Estimates from a network trained on simulations for materials that may not exist (not first-principles results)

We ran ML-r2SCAN+rVV10 on a-Te₀.₆₈Nb₀.₁₈Si₀.₀₇Bi₀.₀₇O₂.₀₅₅ (remark: a learned potential made the glass) and found that its Young's modulus of elasticity is 51 GPa.
We ran ML-r2SCAN+rVV10 on a-Sr₀.₈₄Ba₀.₁₆O (remark: a learned potential made the glass) and found that its Young's modulus of elasticity is 47 GPa.
We ran ML-r2SCAN+rVV10 on amorphous Y93Sr7 oxynitride with 30% N (remark: a learned potential made the glass) and found that its Young's modulus of elasticity is 99 GPa.
When amorphous Si58N42 at 2.327 g/cm³ is calculated with ML-r2SCAN+rVV10 (remark: a learned potential made the glass), the Young's modulus of elasticity is 147 GPa.
We ran ML-r2SCAN+rVV10 on a-Ca₀.₅₈Si₀.₃₃Zr₀.₀₉OxNy (N/(N+O) = 0.44) (remark: a learned potential made the glass) and found that its Young's modulus of elasticity is 96 GPa.
When a-Hf₀.₅₅Ba₀.₂₉Zr₀.₁₆O₁.₇₁ is calculated with ML-r2SCAN+rVV10 (remark: a learned potential made the glass), the Young's modulus of elasticity is 91 GPa.
When amorphous Si91Y9 oxynitride with 63% N is calculated with ML-r2SCAN+rVV10 (remark: a learned potential made the glass), the Young's modulus of elasticity is 178 GPa.
When a-As₃₁P₇Si₄₀Te₂₂ is calculated with ML-r2SCAN+rVV10 (remark: a learned potential made the glass), the Young's modulus of elasticity is 38 GPa.